These calculated values have been blurred a little, so none is exact

| compound | symmetry | case | method | remark | result |
|---|---|---|---|---|---|
| zinc-blende AlAs | - | Al monovacancy immediately neighbouring Be at a site normally held by Al | approximate HSE06 | Be_Al–v_Al can rearrange into a lower defect | depth of the -2/-3 level below the CBM 0.7 eV |
| Hf0.5Zr0.5O2 in hafnia's polar orthorhombic form, with Hf and Zr in alternate (001) planes | - | La atom occupying a Hf site next to W in place of one Hf atom | approximate HSE06 | some electrons of La_Hf–W_Hf(-4) may be the host's own | depth of the -2/-4 level below the CBM 0.29 eV |
| zinc-blende SiGe | F-43m | Si vacancy, an ordered alloy | approximate HSE06 | - | -2/-3 thermodynamic level below the CBM 0.4 eV |
| alpha-Al2O3 | R-3c | Mg at an Al site beside C at an O site | approximate HSE06 | - | transition level below conduction band (+2/+1) 5.36 eV |
| monoclinic HfO2 | P21/c | Ta on Hf's site next to interstitial N | approximate HSE06 | Ta_Hf–N_i can rearrange into a lower defect | ε(+2/0) measured down from the conduction band edge 3.13 eV |
| α-quartz SiO2 | - | P_Si-V_O complex | approximate HSE06 | P_Si–v_O(+3) may not be converged; the host may rearrange around P_Si–v_O(+2) | transition level below conduction band (+3/+2) 6.07 eV |
| wurtzite GaN | - | In on Ga's site next to a vacancy of Ga | approximate HSE06 | In_Ga–v_Ga can rearrange into a lower defect | transition level below conduction band (-2/-3) 0.57 eV |
| β-Si3N4 | - | vacancy of N next to a vacancy of Si | approximate HSE06 | v_N–v_Si(-4) may not be converged; at or just beyond a band edge in HSE06 | ε(-3/-4) measured down from the conduction band edge 0.01 eV |
| 4H-SiC | P63mc | P substituting for Si immediately neighbouring Cl occupying one C site | approximate HSE06 | - | transition level below conduction band (0/-1) -0.31 eV |
| c-BN | - | 1NN complex of the N vacancy with a single Be atom replacing B | approximate HSE06 | - | charge transition level (0/-1) below the conduction band minimum 1.11 eV |